Estimated by a model fitted to DFT

{"compound": "diamond-cubic germanium", "space_group": "Fd-3m", "system": "complex formed by the Ni interstitial and the Cu interstitial", "method": "surrogate hybrid DFT (HSE06)", "binding energy (positive if they attract) (Fermi level at the conduction band's bottom) [eV]": 0.11}
{"compound": "α-tin(II) oxide", "system": "complex formed by a Hf substitutional on Sn and a Ga substitutional on Sn", "method": "estimated hybrid DFT (HSE06)", "remark": "shallow levels aren't counted", "transition level above valence band (0/-1) [eV]": 0.22}
{"compound": "wurtzite GaN", "space_group": "P63mc", "system": "Al on Ga's site next to Lu on Ga's site", "method": "ML-predicted hybrid DFT (HSE06)", "binding energy (positive if they attract) (Al_Ga(0) + Lu_Ga(0) → Al_Ga–Lu_Ga(0)) [eV]": 0.02}
{"compound": "alpha-quartz silicon(IV) oxide", "system": "complex formed by a Sn substitutional on Si and a Ga substitutional on Si", "method": "ML-hybrid DFT (HSE06)", "binding energy (positive if they attract) (between neutral defects) [eV]": 0.15}